{"formula": "HfTaVO6", "sg": "Pmn2_1, orthorhombic", "case": "(120) facet, from the bulk band edges", "xc": "ML-r²SCAN+U", "IP [eV]": 5.8}
{"formula": "ordered In0.5Ga1.5S3", "sg": "P-1, triclinic", "case": "(01-1) facet, from the bulk band edges", "xc": "ML-r2SCAN meta-GGA", "IP [eV]": 6.7}